Rough figures, taken from calculations and perturbed at random.

For the Imma Zn2SnO4(011) [spinel (111)]/I4_1/a SrAu2O4(100) heterojunction, we find the approximate r2SCAN+rVV10 with HSE06 band edges conduction-band offset (Zn2SnO4 minus SrAu2O4) to be -0.06 eV.
For a P6/mmm LaCu2(0001)/Pca2_1 HfO2(100) Schottky contact (remark: this method failed a lab check: a barrier's change between two metals on one substrate), the Schottky barrier to the valence band expected from approximate r2SCAN+rVV10 with HSE06 band edges is 4.9 eV.
With exchange and correlation described by approximate DFT-HSE06, the trap depth E_c − E_t (1+/1−) for a zinc–fluorine defect pair (Zn_Ga–F_N) in alpha-gallium(III) nitride is about -0.73 eV.
With exchange and correlation described by approximate r2SCAN (VASP, relaxed), the electron barrier height shift for Sb for Ge in plane 3 (site 4, with 1 Ti, 1 Ge and 3 Si as neighbours) at a contact of amorphous Ti0.33(Si,Ge)0.67 on Si0.5Ge0.5, sample 4 is about -0.18 eV.
This section concerns a boron–aluminum defect pair (B_Si–Al_Si) in beta-silicon nitride (P6_3/m) (remark: the host may rearrange around Al_Si–B_Si(+1)), whose trap depth E_c − E_t (1+/0) in approximate DFT-HSE06 is 5.78 eV.
The 3D migration energy barrier E_m that approximate DFT-r2SCAN assigns to arsenic hopping between interstitial positions in lanthanum aluminum oxide (R-3c, rhombohedral, charge state -1) (remark: r2SCAN's barrier changed by -0.35 eV from the smaller supercell to the larger, so it may not be converged in the cell's size) is about 1.15 eV.
The value we adopt for the approximate DFT-HSE06 impurity segregation energy (interface minus bulk In0.5Ga0.5As) of N in place of As at the interface of In0.5Al0.5As on In0.5Ga0.5As(001) (1.44×10¹⁴ per cm²) is -0.65 eV.
When a lithium–magnesium defect pair (Li_i–Mg_Ga) in ZB gallium(III) arsenide is treated with approximate DFT-HSE06, the pairing energy (positive = bound) for p-type limit, E_F = E_v is about 0.64 eV.
Note that the approximate r2SCAN (Ansatz, on VASP's structure) segregation energy relative to the bulk for an amorphous Ti0.50Si0.50 contact on Si (sample 15) with Ga in place of the Si atom at site 4 in the film (adjacent to 6 Ti and 2 Si) is -0.6 eV.
The approximate PBE0 functional places the trap level E_t − E_v (2+/1+) for a zirconium–sulfur defect pair (Zr_Si–S_O) in low quartz (silicon dioxide) (remark: the host may rearrange around S_O–Zr_Si(+2)) at 1.8 eV.
